Learned estimates of DFT results.

LuV on top of a-HfSiO4 / ML-DFT-r2SCAN (remark: a learned potential made the glass) / rigid work of separation: 2.88 J/m2
Nb3Hf on amorphous Al2O3 / ML-DFT-r2SCAN (remark: a learned potential made the glass) / rigid work of separation: 3.20 J/m2